Estimated by a model fitted to DFT

- GaAs, complex of Hf on the Ga site and S on the As site: ML-predicted HSE06 (remark: shallow levels aren't counted) transition level above valence band (+2/0) 1.04 eV
- monoclinic HfO2, complex of Na on the Hf site and an O interstitial: ML-predicted HSE06 (remark: shallow levels aren't counted) transition level above valence band (+1/0) 1.03 eV
- MgO [Fm-3m], Fe on Mg's site next to Se on O's site: ML-HSE06 (remark: shallow levels aren't counted) transition level above valence band (-1/-2) 6.4 eV
- bixbyite In2O3 [Ia-3], Fe on In's site next to Mo on In's site: surrogate HSE06 (remark: shallow levels aren't counted) transition level above valence band (+3/+2) 1.22 eV
- InGaZnO4 [P2/m], complex of a Ga-on-Zn antisite and interstitial Cr, long-range-ordered alloy: ML-estimated HSE06 (remark: shallow levels aren't counted) transition level above valence band (+3/+2) 1.49 eV
- Si, complex of vanadium at a substitutional site and a Si interstitial: estimated HSE06 (remark: shallow levels aren't counted) transition level above valence band (+2/+1) 0.09 eV
- wurtzite BeO [P63mc], complex of a Be-on-O antisite and interstitial Cl: ML-HSE06 (remark: shallow levels aren't counted) transition level above valence band (+5/+3) 0.95 eV
- alpha-quartz SiO2, complex of Hf on the Si site and K on the Si site: surrogate HSE06 (remark: shallow levels aren't counted) transition level above valence band (+1/0) 1.63 eV
- ZnO, complex of Ag on the Zn site and an O monovacancy: ML-estimated HSE06 (remark: shallow levels aren't counted) transition level above valence band (+1/-1) 2.01 eV
- AlN, complex of Li on the Al site and Sn on the Al site: estimated HSE06 (remark: shallow levels aren't counted) transition level above valence band (-1/-3) 5.41 eV
- corundum (Al2O3), complex of C on the Al site and interstitial Cr: ML-HSE06 (remark: shallow levels aren't counted) transition level above valence band (+2/+1) 3.28 eV
- ordered Hf0.5Zr0.5O2 [Pc], complex of a Hf interstitial and interstitial N, long-range-ordered alloy: surrogate HSE06 (remark: shallow levels aren't counted) transition level above valence band (+5/+3) 1.69 eV